TiMo3In2 [P-6m2] was studied in ML-r²SCAN, where its calculated density equals 8.89 g/cm3.

SrNiO2 [Cmcm] (at 300 K) was studied in ML-r2SCAN+U, where its coherences' conductivity κC as a percentage of total lattice thermal conductivity equals 3.5.

Within ML-r2SCAN+rVV10, Ti₆Sn₂₁Te₃₈ [P-31m] is found to have a mean atomic volume of 32.1 Å^3/atom.

Ca₂NdCu₂IrO₉ [Pca2₁] was studied in ML-r2SCAN+U, where its energy of the next same-spin conduction band above the lowest conduction band equals 0.01 eV.